Compound	Method	Remark	Result
GaN/In₀.₀₆₂₅Al₀.₂₅Ga₀.₆₈₇₅N interface grown on ZnO(10−10)	ML-HSE06 with spin–orbit coupling	this method failed a lab check	hole barrier from the first layer into the second 0.10 eV
AlF₃(11−20)/RuAl(110) interface	ML-r²SCAN+rVV10 with HSE06 band edges	-	electron barrier 2.05 eV